crystal  space group  theory  remark  result
In0.75Ga0.25As0.1875P0.8125/In0.75Al0.25P on GaAs(110)  -  ML-HSE06 + SOC  this method failed a lab check  conduction band discontinuity ΔEc (positive if higher in In₀.₇₅Al₀.₂₅P) 0.27 eV
N₃SrTi₂  Immm  ML-DFT (r2SCAN)  -  estimated bandgap 0.00 eV
Fd-3m Ge(111) on Im-3m W(110)  -  ML-r2SCAN+rVV10  this method failed a lab check  interface separation energy 3.44 J/m2
As₄CsNa₅Sr  Immm  ML-r2SCAN and r2SCAN+rVV10  -  εs 12.6